# Output of a DFT surrogate (not calculations)

ML-r²SCAN gives CoSn₂ on a ZnO(000-1) substrate an interfacial energy of 0.75 J/m².

ML-r²SCAN gives Pt₃Sn on a GaAs(001) substrate an interfacial energy of 0.29 J/m².

ML-r²SCAN predicts that Zr2Ni on AlN(0001) has an interfacial energy of 1.45 J/m².

ML-r²SCAN predicts that Nb₄N₅ on an InGaAs₂(110) substrate has an interfacial energy of 1.66 J/m².